Machine-learning estimates, not calculations

1. monoclinic Ga2O3, Sc substituting for Ga next to Ti at a Ga site: ML-predicted HSE06 Fermi-level-dependent binding energy at the conduction band's bottom 0.05 eV
2. ZnTe [F-43m], nearest-neighbor pair of a vacancy on the Zn site and substitutional Nb on the Zn sublattice: ML-HSE06 binding energy (Fermi level at the conduction band's bottom) -0.26 eV
3. α-quartz SiO2, Te at a site normally held by O as a nearest neighbour of Zr on the Si sublattice: ML-HSE06 binding energy with pair and constituents neutral 0.49 eV
4. 4H-CSi, defect pair of a Ga-for-Si substitution and a vanadium interstitial: ML-predicted hybrid DFT (HSE06) binding energy (positive if they attract) (between neutral defects) 2.93 eV
5. wurtzite ZnO, P at a Zn site beside Be at a Zn site: ML-estimated HSE06 complex binding energy for total charge +3 0.23 eV
6. diamond-cubic Ge, substitutional Bi on the Ge site in the first coordination shell of the Cr interstitial: estimated HSE06 stabilization energy of the pair in Bi_Ge(+1) + Cr_i(+1) → Bi_Ge–Cr_i(+2) -0.15 eV
7. zinc-blende SiGe, Ag on Ge's site next to a vacancy of Ge, an ordered alloy: estimated HSE06 association energy for Ag_Ge(0) + v_Ge(0) → Ag_Ge–v_Ge(0) 1.53 eV
8. wurtzite BeO [P63mc], single As atom replacing O next to substitutional P on the O site: ML-predicted HSE06 stabilization energy of the pair in As_O(+2) + P_O(+2) → As_O–P_O(+4) 0.92 eV
9. rutile GeO2 [P42/mnm], Na at an interstitial site immediately neighbouring Ca on the Ge sublattice: surrogate HSE06 binding energy (positive if they attract) (between neutral defects) 3.55 eV
10. wurtzite GaN, F on N's site next to interstitial Cl: surrogate HSE06 binding energy at E_F = mid-gap 0.92 eV
11. 2H-MoS2 [P63/mmc], Hf on Mo's site next to Zn on Mo's site: estimated HSE06 stabilization energy of the pair in Hf_Mo(-1) + Zn_Mo(0) → Hf_Mo–Zn_Mo(-1) 0.72 eV
12. 2H-WS2 [P63/mmc], substitutional Mo on the W sublattice next to a Re atom occupying a W site: estimated HSE06 binding energy (positive if they attract) (between neutral defects) -0.12 eV
13. diamond, extra C atom between lattice sites in the first coordination shell of O on the C sublattice: ML-estimated HSE06 reaction energy gain for O_C(0) + C_i(0) → O_C–C_i(0) 5.34 eV
14. HfO2 [Pca21], Cr interstitial paired with an empty Hf lattice site at nearest-neighbour distance: surrogate HSE06 binding energy (positive if they attract) (v_Hf(-2) + Cr_i(+2) → v_Hf–Cr_i(0)) 5.15 eV
15. InGaZnO4 [P2/m], single Be atom replacing In and I substituting for O on neighbouring sites, an ordered alloy: ML-estimated HSE06 binding energy of the pair in charge state +2 2.1 eV
16. wurtzite AlN, Zn-on-Al substitution adjacent to one Fe atom in place of a host Al atom: surrogate HSE06 binding energy (positive if they attract) (Fe_Al(+1) + Zn_Al(0) → Fe_Al–Zn_Al(+1)) 0.16 eV